Within ML-r²SCAN, Si3NiPtAuAl3 [P-6] (remark: probably metallic, and in good metals electrons carry most of the heat) is found to have a κ_min of 1.0 W m⁻¹ K⁻¹.
Hf2YRh intermetallic [P4/mmm] was studied in ML-r²SCAN (remark: probably metallic, and in good metals electrons carry most of the heat), where its κ_min equals 0.57 W m⁻¹ K⁻¹.
Within ML-r²SCAN, titanium gold telluride (Ti3AuTe) [Cmcm] (remark: probably metallic, and in good metals electrons carry most of the heat) is found to have a κ_min of 0.71 W m⁻¹ K⁻¹.
lithium barium telluride (LiBaTe2) [P4/nmm] was studied in ML-r2SCAN+rVV10 (remark: probably metallic, and in good metals electrons carry most of the heat), where its κ_min equals 0.39 W m⁻¹ K⁻¹.